Estimates from a network trained on simulations for real and hypothetical materials.

| compound | theory | remark | interfacial work of separation [J m⁻²] |
|---|---|---|---|
| Zr$_{5}$P$_{2}$Te$_{4}$ bilayer | ML-r2SCAN+rVV10 | this method failed a lab check | 0.381 |
| Nb$_{2}$CSe$_{2}$ bilayer | ML-r2SCAN+rVV10 | this method failed a lab check | 0.386 |
| bilayer HfNBr | ML-r2SCAN+rVV10 | this method failed a lab check | 0.254 |
| AuSI bilayer | ML-r2SCAN+rVV10 | this method failed a lab check | 0.264 |
| SiSb$_{2}$Te$_{4}$ bilayer | ML-r2SCAN+rVV10 | this method failed a lab check | 0.329 |
| Ni$_{2}$SbSe$_{2}$ bilayer | ML-r2SCAN+rVV10 | this method failed a lab check | 0.492 |
| CuCN$_{2}$H$_{3}$ bilayer | ML-r2SCAN+rVV10 | this method failed a lab check | 0.352 |
| Cu$_{2}$WS$_{4}$ bilayer | ML-r2SCAN+rVV10 | this method failed a lab check | 0.274 |
| LuSiI bilayer | ML-r2SCAN+rVV10 | this method failed a lab check | 0.283 |
| bilayer In3Se4 | ML-r2SCAN+rVV10 | this method failed a lab check | 0.324 |
| Hf$_{2}$AsTe$_{2}$ bilayer | ML-r2SCAN+rVV10 | this method failed a lab check | 0.352 |
| bilayer LiClO2 | ML-r2SCAN+rVV10 | this method failed a lab check | 0.285 |
| NiBr$_{2}$ bilayer | ML-r2SCAN+rVV10 | this method failed a lab check | 0.220 |
| Au$_{2}$Se$_{3}$O$_{10}$ bilayer | ML-r2SCAN+rVV10 | this method failed a lab check | 0.396 |
| Ta$_{2}$NiO$_{6}$ bilayer | ML-r2SCAN+rVV10 | this method failed a lab check | 0.429 |
| InI$_{2}$ bilayer | ML-r2SCAN+rVV10 | this method failed a lab check | 0.179 |
| NbRuS$_{4}$ bilayer | ML-r2SCAN+rVV10 | this method failed a lab check | 0.373 |
| Cu$_{2}$As$_{4}$Se$_{3}$Cl$_{2}$ bilayer | ML-r2SCAN+rVV10 | this method failed a lab check | 0.334 |
| bilayer SiAs | ML-r2SCAN+rVV10 | this method failed a lab check | 0.257 |
| bilayer VS | ML-r2SCAN+rVV10 | this method failed a lab check | 0.403 |
| Nb$_{3}$TeCl$_{7}$ bilayer | ML-r2SCAN+rVV10 | this method failed a lab check | 0.235 |
| Ta$_{2}$PdTe$_{6}$ bilayer | ML-r2SCAN+rVV10 | this method failed a lab check | 0.352 |
| bilayer Fe2Si4O11 | ML-r2SCAN+rVV10 | this method failed a lab check | 0.282 |
| Ni(OH)$_{2}$ bilayer | ML-r2SCAN+rVV10 | this method failed a lab check | 0.643 |
| TaZnTe$_{3}$ bilayer | ML-r2SCAN+rVV10 | this method failed a lab check | 0.330 |
| SbCo$_{2}$S$_{2}$ bilayer | ML-r2SCAN+rVV10 | this method failed a lab check | 0.528 |
| FeSbTe$_{3}$ bilayer | ML-r2SCAN+rVV10 | this method failed a lab check | 0.339 |
| AlPtS$_{4}$ bilayer | ML-r2SCAN+rVV10 | this method failed a lab check | 0.353 |
| TaMnTe$_{3}$ bilayer | ML-r2SCAN+rVV10 | this method failed a lab check | 0.327 |
| Ca$_{2}$TlS$_{3}$ bilayer | ML-r2SCAN+rVV10 | this method failed a lab check | 0.346 |
| Sb$_{2}$PtS$_{6}$ bilayer | ML-r2SCAN+rVV10 | this method failed a lab check | 0.296 |
| ReAg$_{2}$I$_{6}$ bilayer | ML-r2SCAN+rVV10 | this method failed a lab check | 0.245 |